Within ML-r²SCAN with HSE06 band edges, Sb on the Ag site (Sb_Ag) in tetragonal Ag1 K1 Li1 S4 Sb1 [P-42_1m] (remark: further charges may be stable) is found to have a charge-state transition level (0/−) referenced to the VBM of 1.94 eV. Within ML-r²SCAN with HSE06 band edges, Al vacancy in Ag2Al2SeTe3 [C2] (remark: further charges may be stable) is found to have a charge-state transition level (0/−) referenced to the VBM of 0.46 eV. A N dopant on a Sb site (N_Sb) in monoclinic Rb1 Sb2 [C2/m] was studied in ML-r²SCAN+rVV10 with HSE06 band edges (remark: further charges may be stable), where its charge-state transition level (0/−) referenced to the VBM equals 0.74 eV. Within ML-hybrid DFT (HSE06), interstitial Se in Ag3NbSe4 [P-43m] (remark: further charges may be stable) is found to have a charge-state transition level (0/−) referenced to the VBM of 1.67 eV.